Estimated by a model fitted to DFT

At the ML-estimated r2SCAN+rVV10 level, a film of Pt(100) [Fm3̄m] on SrIn₂O₄(001) [Pnma] (remark: this method failed a lab check: work of separation) shows a work of separation W_sep of 1.91 J/m2. At the ML-estimated r2SCAN+rVV10 level, Cmcm YGe(111) on Pnma Sb2S3(100) (remark: this method failed a lab check: work of separation) shows a work of separation W_sep of 0.97 J/m2. At the ML-estimated r2SCAN+rVV10 level, a film of Ni₃Sn₄(201̄) [C2/m] on Cu(110) [Fm3̄m] shows a work of separation W_sep of 2.48 J/m2. At the ML-estimated r2SCAN+rVV10 level, Pm-3m MgAg(110) on R-3c Al2O3(0001) (remark: this method failed a lab check: work of separation) shows a work of separation W_sep of 1.55 J/m2. According to ML-estimated r2SCAN+rVV10, the Al(001)/YTaO₄(1̄11) interface (remark: this method failed a lab check: a work of adhesion's change between two substrates) has a work of separation W_sep of 0.82 J/m2. At the ML-estimated r2SCAN+rVV10 level, a film of Nd₂O₃(0001) [P3̄m1] on BaS(100) [Fm3̄m] shows a work of separation W_sep of 0.6 J/m2. At the ML-estimated r2SCAN+rVV10 level, a film of TiSe₂(0001) [P3̄m1] on Na₃OCl(100) [Pm3̄m] (remark: this method failed a lab check: work of separation) shows a work of separation W_sep of 0.51 J/m2. At the ML-estimated r2SCAN+rVV10 level, a film of Si₃Ge(210) [P4̄m2] [diamond structure (310)] on BiOI(001) [P4/nmm] shows a work of separation W_sep of 0.38 J/m2. According to ML-estimated r2SCAN+rVV10, a film of Pt₅Se₄(001) [P2₁/c] on Mo(100) [Im3̄m] has a work of separation W_sep of 3.03 J/m2. According to ML-estimated r2SCAN+rVV10, a film of Ti₈C₅(011̄2) [R3̄m] on BaNb₇O₉(001) [P4/mmm] has a work of separation W_sep of 3.08 J/m2. According to ML-estimated r2SCAN+rVV10, a film of CoSn(202̄1) [P6/mmm] on Ta₂N(0001) [P3̄1m] has a work of separation W_sep of 4.15 J/m2. At the ML-estimated r2SCAN+rVV10 level, Fm-3m Co(111) on P-3m1 SrMg2Sb2(10-11) (remark: this method failed a lab check: work of separation) shows a work of separation W_sep of 1.51 J/m2. According to ML-estimated r2SCAN+rVV10, a film of NiB(010) [Cmcm] on MgGeP₂(100) [I4̄2d] (remark: this method failed a lab check: work of separation) has a work of separation W_sep of 1.75 J/m2. At the ML-estimated r2SCAN+rVV10 level, a film of YB₂(101̄0) [P6/mmm] on PdCoO₂(011̄2) [R3̄m] shows a work of separation W_sep of 3.92 J/m2. At the ML-estimated r2SCAN+rVV10 level, a film of Fe₂B(101) [I4/mcm] on Ti₅Al₂C₃(0001) [R3̄m] shows a work of separation W_sep of 4.76 J/m2. At the ML-estimated r2SCAN+rVV10 level, Cmcm CaAg(001) on Fm-3m Pt(111) shows a work of separation W_sep of 3.3 J/m2. At the ML-estimated r2SCAN+rVV10 level, a film of MgB₂(101̄1) [P6/mmm] on K₂PtS₂(011) [Immm] (remark: this method failed a lab check: work of separation) shows a work of separation W_sep of 0.63 J/m2. According to ML-estimated r2SCAN+rVV10, a film of Pd(111) [Fm3̄m] on PdF₄(010) [Fdd2] (remark: this method failed a lab check: work of separation) has a work of separation W_sep of 2.12 J/m2. At the ML-estimated r2SCAN+rVV10 level, P-3m1 Ta2C(0001) on P-6m2 LiPd(10-11) shows a work of separation W_sep of 3.41 J/m2. According to ML-estimated r2SCAN+rVV10, a film of LaYO₃(001) [Pnma] on Ba₂BiSbO₆(101̄4) [R3̄] has a work of separation W_sep of 2.24 J/m2. According to ML-estimated r2SCAN+rVV10, P-3m1 SnSe2(0001) on F-43m BAs(111)B has a work of separation W_sep of 0.97 J/m2. At the ML-estimated r2SCAN+rVV10 level, a film of Al(100) [Fm3̄m] on InSe(0001) [P6₃/mmc] (remark: this method failed a lab check: work of separation) shows a work of separation W_sep of 0.27 J/m2. According to ML-estimated r2SCAN+rVV10, Sr(001) on Si-ended La2SiO5(010) (X1 oxyorthosilicate structure) (remark: this method failed a lab check: a work of adhesion's change between two substrates) has a work of separation W_sep of 0.8 J/m2. According to ML-estimated r2SCAN+rVV10, a film of Ba₂SnO₄(001) [I4/mmm] on Sr₂Ge(001) [Pnma] has a work of separation W_sep of 0.84 J/m2.